Surrogate-model predictions for possibly hypothetical materials.

With ML-r2SCAN, we obtain for Rh2BaP2 [No. 139] a predicted band gap with SOC of 0.0 eV. With ML-r2SCAN, we obtain for Ni9Cr2Sb [No. 123] a predicted band gap with SOC of 0.0 eV. Calculations on SnZnLa2Ge3 [No. 115] with ML-r²SCAN+rVV10 yield a predicted band gap with SOC of 0.0 eV. With ML-r²SCAN+rVV10, we obtain for Li5AlTe6 [C2/m] a predicted band gap with SOC of 0.3 eV.